Surrogate-model predictions

- C1 Si1 (F$\bar{4}$3m), N interstitial migration, 3C, charge state +3: ML-HSE06 hybrid DFT migration barrier 2.36 eV
- GeO2 (P3121), Mo migration by the interstitial mechanism, α-quartz, charge +2: surrogate HSE06 hybrid DFT migration barrier 1.26 eV
- BAs (F-43m), Au migration by the interstitial mechanism, zinc-blende, charge +1: ML-estimated r2SCAN meta-GGA migration barrier 1.11 eV